Estimates for ideal, clean interfaces

Calculations on cobalt monogermanide (100) on top of Bi₄Se₃(0001) with ML-r2SCAN+rVV10 yield a work of separation of 0.87 J/m².
With ML-r2SCAN+rVV10, we obtain for hafnium(0001) on top of zirconium digermanide (010) a work of separation of 4.45 J/m².
Calculations on Fm-3m Yb(100) on Pmc21 AlGaN2(100) [wurtzite (11-20)] with ML-r2SCAN+rVV10 (remark: this method failed a lab check: work of separation) yield a work of separation of 2.2 J/m².
Calculations on La(001) on TaN(11−20) (ε-TaN structure) with ML-r2SCAN+rVV10 (remark: this method has passed no lab check, and failed one on pairs that react) yield a work of separation of 2.6 J/m².
With ML-r2SCAN+rVV10, we obtain for platinum(111) on top of Ca₂Ga₂O₅(010) (remark: this method failed a lab check: work of separation) a work of separation of 1.61 J/m².
With ML-r2SCAN+rVV10, we obtain for Nb₃Al₂C(110) on top of platinum(110) a work of separation of 5.51 J/m².
With ML-r2SCAN+rVV10, we obtain for LaMg₃(110) on top of niobium diboride (101̄1) a work of separation of 2.61 J/m².
Calculations on calcium(111) on top of Ti₆O(101̄0) with ML-r2SCAN+rVV10 yield a work of separation of 1.9 J/m².
Calculations on Cc Cu2GeS3(010) on Cc Cu2SnS3(010) with ML-r2SCAN+rVV10 yield a work of separation of 1.31 J/m².
Calculations on monoclinic gallium oxide (100) on top of cubic cadmium sulfide (110) with ML-r2SCAN+rVV10 yield a work of separation of 0.53 J/m².
Calculations on nickel(II) sulfide (112̄0) on top of La₃TaO₇(001) with ML-r2SCAN+rVV10 (remark: this method failed a lab check: work of separation) yield a work of separation of 1 J/m².
Calculations on Ag₂BaSnSe₄(010) on top of indium monoselenide (0001) [P6̄m2] with ML-r2SCAN+rVV10 yield a work of separation of 0.22 J/m².
With ML-r2SCAN+rVV10, we obtain for Ibam SiS2(100) on P-3m1 Pr2O2S(0001) a work of separation of 0.22 J/m².
With ML-r2SCAN+rVV10, we obtain for Ag₃Sn(100) on top of BaPd(010) a work of separation of 1.2 J/m².
With ML-r2SCAN+rVV10, we obtain for Fm-3m Al(110) on Fm-3m Pd(100) a work of separation of 4.95 J/m².
With ML-r2SCAN+rVV10, we obtain for silver(111) on top of copper gallium sulfide (110) (remark: this method failed a lab check: work of separation) a work of separation of 0.98 J/m².
Calculations on tantalum nitride (112̄0) [P6̄m2] on top of ruthenium aluminide (100) with ML-r2SCAN+rVV10 yield a work of separation of 5.5 J/m².
Calculations on pentatitanium trisilicide (101̄1) on top of Ba₂Bi₂O₅(101̄) with ML-r2SCAN+rVV10 (remark: this method failed a lab check: work of separation) yield a work of separation of 2.07 J/m².
Calculations on Cmcm TiSi2(001) on P63/mmc Pt2Si3(0001) with ML-r2SCAN+rVV10 yield a work of separation of 2.73 J/m².
Calculations on NdCd(100) on top of tungsten carbide (101̄0) with ML-r2SCAN+rVV10 yield a work of separation of 3.5 J/m².
Calculations on Fm-3m HfN(100) on P41212 SiO2(001) with ML-r2SCAN+rVV10 (remark: this method failed a lab check: work of separation) yield a work of separation of 2.17 J/m².
Calculations on zirconium pentatelluride (010) on top of nickel germanide (101) with ML-r2SCAN+rVV10 yield a work of separation of 1.02 J/m².
With ML-r2SCAN+rVV10, we obtain for zinc diphosphide (001) on top of germanium(100) a work of separation of 0.9 J/m².
With ML-r2SCAN+rVV10, we obtain for SmRh(100) on top of rubidium iodide (100) (remark: this method failed a lab check: work of separation) a work of separation of 0.57 J/m².